# Machine-learning estimates for materials that may not exist (not simulated directly)

Crystal  Symmetry  Method  Ionic permittivity
RhBr3  P63/m  ML-r²SCAN+rVV10 and HSE06  0.66
BaMn3S4  Pbcm  ML-r2SCAN meta-GGA  6.6
Fe2P2Se7  Pc  ML-r²SCAN+U and HSE06  2.61
Pr3TlFe4O12  Pm  ML-r²SCAN+U and HSE06  22.1
Sn4CdTe5  I-4m2  ML-r2SCAN meta-GGA  109
ordered Cs0.5Na0.5H  P4/nmm  ML-r2SCAN meta-GGA  4.7
K2MgSiS4  I-42m  ML-r²SCAN and r²SCAN+rVV10  3.39
BaSiSe3  C2/m  ML-r²SCAN and r²SCAN+rVV10  8.1
PrCuSe2  P21/c  ML-r²SCAN and r²SCAN+rVV10  8.4
Cs2NaSr6Pa3O15  R3  ML-r2SCAN meta-GGA  11.1
GeMo2O8  C2/c  ML-r2SCAN meta-GGA  7.3
LiZnAgTeS  P-3m1  ML-r2SCAN meta-GGA  7.0
KSmTe2  R-3m  ML-r²SCAN and r²SCAN+rVV10  6.1
HfNpV7Hg7F48  Im-3  ML-r²SCAN and HSE06  5.1
Nd2O3  Ia-3  ML-r2SCAN meta-GGA  10.4
Ca4Nb2O9  P63/m  ML-r2SCAN meta-GGA  10.8
Ag2ZnGeS4  I-4  ML-r2SCAN meta-GGA  2.69
CsAg2I3  P-4m2  ML-r²SCAN and r²SCAN+rVV10  2.87
Cs3PO4  Pnma  ML-r2SCAN meta-GGA  5.5
Zn2RuV3O8  R-3m  ML-r²SCAN+U and HSE06  7.0
BaMn4O8  C2/m  ML-r²SCAN+U and HSE06  6.8
Ca2(AsO4)Cl  Pc  ML-r2SCAN meta-GGA  5.6
Na8H6BrClO6  P-1  ML-r2SCAN meta-GGA  4.20
BaBeP2O7  P-1  ML-r2SCAN meta-GGA  5.5